Machine-learning estimates for real and hypothetical materials (not simulated directly).

[ML-r²SCAN] magnesium scandium sulfide (MgSc₂S₄) (space group P6̄c2, no. 188): CBM effective mass = 0.7 m_e
[ML-r²SCAN] Be3CdTe2S2 (space group Fmm2): CBM effective mass = 0.4 m_e